Estimates, from a fitted model

# ML-estimated mean atomic volume [Å³]; ML-estimated Young's modulus [GPa]
BaNd$_{2}$MnO$_{5}$ (space group No. 140): 15.22 140
Nb$_{1.6}$Ta$_{0.4}$N: 13.23 360
Nd$_{2}$Pt$_{3}$Si$_{5}$: 17.35 180
Sr3TmB3O9: 12.71 110
Ba$_{3}$Hf$_{4}$O$_{11}$: 14.53 240
KCrP: 22.3 49
Al12AgTe2H12N2Cl2: 15.82 43
V$_{2}$Zn$_{0.3}$Ni$_{0.7}$P$_{2}$O$_{10}$: 11.29 140
ReMoH$_{7}$C$_{6}$Br$_{3}$O: 14.71 16
TbOsIn$_{5}$: 22.5 110
KY(TeS$_{3}$)$_{2}$: 26.5 33
Co$_{8}$Bi$_{8}$SI: 20.4 76
SrMn$_{2}$YbO$_{5}$: 12.19 170
KAg$_{2}$RhF$_{6}$: 14.93 40
BaYMg$_{3}$GaO$_{7}$: 12.77 170
Ba3Al1.25Si0.75Sn2: 34.7 50